melt-quenched amorphous Sn₁₅.₇In₁₄.₃Ti₅.₇O₆₄.₃ was studied in ML-r2SCAN+rVV10 (remark: a learned potential made the glass), where its E-modulus equals 118 GPa.

Y5Sn4 (P63/mcm) was studied in ML-DFT-r2SCAN, where its formation energy from the elements equals -0.87 eV atom⁻¹.

Within ML-r2SCAN+rVV10, amorphous indium-tin (72 at.% In and 28 at.% Sn) (remark: a learned potential made the glass) is found to have an E-modulus of 38.8 GPa.

Y₃Ge₅ in contact with AlN(0001̄) was studied in ML-DFT-r2SCAN, where its interface energy equals 1.45 J/m2.

U4RuSeO2 (R3m) was studied in ML-DFT-HSE06, where its estimated band gap equals 0.00 eV.

Within ML-DFT-r2SCAN, largely disordered Hf₃Ni on Al₂O₃, with 2 O/nm² at the interface (remark: a learned potential made the glass) is found to have an unrelaxed work of separation of 3.78 J/m2.

Within ML-r2SCAN+rVV10, GaP(100)/SiSe₂(010) (remark: this method failed a lab check) is found to have an interfacial work of separation of 0.32 J/m2.

Within ML-r2SCAN+rVV10, the Al₈Ru(21̄1̄3) surface (R3̄, rhombohedral) is found to have a specific surface energy of 1.21 J/m2.